Every entry in this file is a machine-learned estimate of what the listed functional would return, not a calculated or measured result. Some random noise has been added.

Estimated minimum segregation energy (interface minus semiconductor interior, at the most favourable site) for one Li atom in an interstitial position at an interface site in the Gd5Si3/Si(111) stack (remark: an idealized interface) (estimated r2SCAN): -0.19 eV.
Estimated r2SCAN dopant segregation energy for substitutional P on the Ge site where alpha-FeSi2 (tetragonal) meets Ge(001) (remark: an idealized interface): -1.4 eV.
Applied to the Au_i defect at the Lu3Si5/Ge(111) interface (remark: an idealized interface), estimated r2SCAN gives the bulk-to-interface segregation energy as -3.1 eV.
The short answer is that the estimated r2SCAN dopant segregation energy (positive if the dopant prefers the semiconductor interior to every interface site) for amorphous Sc0.9Hf0.1O1.55 on Si(001) with one N atom in place of a host Si atom at the interface (remark: an idealized interface; a learned potential made the glass) is -1.82 eV.
Method: estimated r2SCAN; property: segregation energy (negative when the best interface site is more stable than a site inside the semiconductor); structure: a substitutional Ga atom at the buried interface of HfGe2-covered Si(001) (remark: an idealized interface); value: -0.8 eV.
In this work, the interfacial dopant segregation energy for the Na interstitial at the TiNi2Ga/Si(001) interface (remark: an idealized interface) at the estimated r2SCAN level is -0.5 eV.
For the interface segregation energy (lowest-energy interface site minus semiconductor bulk site) of P on a host lattice site at the interface of Si(001) with an overlayer of amorphous Sn0.6Zn0.4O1.6 (remark: an idealized interface; a learned potential made the glass), estimated r2SCAN yields -1.2 eV.
Note on W at an interstitial site at the interface of Si(110) with an overlayer of SrGe (relaxed from COD 2311053) (remark: an idealized interface): bulk-to-interface segregation energy with estimated r2SCAN is -1.3 eV.
In this work, the interfacial segregation energy (energy at the preferred interface site, taking the semiconductor interior as zero) for the CaPb3/Si(001) heterointerface hosting one Bi atom in place of a host Si atom (remark: an idealized interface) at the estimated r2SCAN level is -2.1 eV.
For Zn at a site normally held by Si located at the Si(110)/VN boundary (remark: an idealized interface), we find the estimated r2SCAN segregation energy (dopant energy at the best interface site minus that inside the semiconductor) to be about -2.21 eV.
[estimated r2SCAN] The segregation energy for one Ru atom in an interstitial position sitting between the YS film and the Si(111) surface (remark: an idealized interface) is -1.49 eV.
For the TiCu2Al/Ge(111) interface with the Be-on-Ge substitution (remark: an idealized interface), the segregation energy (energy change on moving the dopant from inside the semiconductor to its most stable interface site) expected from estimated r2SCAN is -1.1 eV.
At the estimated r2SCAN level, the best-site segregation energy (interface minus semiconductor interior) for interstitial C at the boundary between Si(111) and a film of CoSi2 (remark: an idealized interface) is -2.1 eV.
Note on one Pt atom in an interstitial position located at the SiGe(001)/Hf5Ge3 boundary (remark: an idealized interface): bulk-to-interface transfer energy (dopant energy at the best interface site minus that in the semiconductor) with estimated r2SCAN is -2.35 eV.
